Learned estimates of DFT results (not calculations):

Calculations on the Si(111)–Ni3Sn4 interface, with Pt segregated at the interface with ML-r2SCAN with HSE06 band edges (remark: this method failed a lab check) yield a Schottky barrier Φn of 0.64 eV. Calculations on Sc5U7Al21Co15 intermetallic [No. 6] with ML-DFT (r2SCAN) yield a G of 70 GPa. Calculations on In0.5625Al0.4375Sb0.625P0.375/Al0.5Ga0.5As0.25Sb0.75 on InAs(001) with ML-HSE06 with spin–orbit coupling (remark: this method failed a lab check) yield a valence-band edge of In0.5625Al0.4375Sb0.625P0.375 above that of Al0.5Ga0.5As0.25Sb0.75 of -0.17 eV. With ML-DFT (r2SCAN), we obtain for LuPd2Ga intermetallic [No. 225] a ħω_p of 6.37 eV. Calculations on lanthanum nickel oxide (La2Ni2O7) [No. 227] with ML-HSE06, on the structure from r2SCAN yield a HSE06 electronic dielectric constant of 9.5. With ML-r2SCAN+rVV10, we obtain for zirconium tantalum nitride (ZrTa2N) [No. 129] a bulk modulus K of 222 GPa. With ML-r2SCAN on a learned potential's paths, we obtain for Pd vacancy hopping in palladium germanide (Pd3Ge) [No. 223] (path: the easiest) a migration energy barrier of 0.68 eV. Calculations on InAsO4 (indium orthoarsenate) [No. 74] with ML-hybrid DFT (HSE06) yield a high-frequency relative permittivity of 3.17. With ML-DFT (r2SCAN), we obtain for amorphous Al23.3Si8.6Y7O58N3.1 (remark: a learned potential made the glass) a formation energy E_f of -3.10 eV per atom. With ML-r2SCAN+U, we obtain for K2CoF4 [C2/m] a hole effective mass of 25.5 m0. With ML-hybrid DFT (HSE06), we obtain for the (001) face of LaAlO3 (lanthanum aluminium oxide) [No. 62] (from the bulk band edges) an E_vac − E_VBM of 7.37 eV. With ML-HSE06 with spin–orbit coupling, we obtain for the In0.1875Al0.625Ga0.1875As/Si0.46875Ge0.46875Sn0.0625 interface (substrate: Si0.5Ge0.5(001)) (remark: this method failed a lab check) a conduction-band edge of Si0.46875Ge0.46875Sn0.0625 above that of In0.1875Al0.625Ga0.1875As of -0.17 eV.